formula  symmetry  system  theory  remark  result
GeSe$_2$O$_6$  P2$_1$/c  germanium vacancy  ML-HSE06  further charges may be stable  trap level E$_t$ − E$_v$ (+/0) 1.34 eV
a-SnO$_2$-Ga$_2$O$_3$-ZnO (molar ratio 47:20.5:32.5)  -  -  ML-r2SCAN+rVV10  a learned potential made the glass  ρ 5.99 g cm⁻³
nickel platinum nitride (Ni$_6$PtN$_2$)  C2/m  -  ML-r2SCAN+rVV10  -  heat of formation 0.02 eV atom⁻¹
ZnCa$_2$AsP  C2/m  -  ML-r2SCAN+rVV10  -  bulk modulus K 56 GPa